Estimated by a model fitted to DFT

compound & theory & work of separation [J m⁻²] \\
\hline
Sb2S3 (100) [Pnma]/AgAlS2 (101) [I-42d] interface & ML-estimated r2SCAN+rVV10 & 0.3 \\
TiGa3 (101) [I4/mmm]/YAg (110) [Pm-3m] interface & ML-estimated r2SCAN+rVV10 & 2.6 \\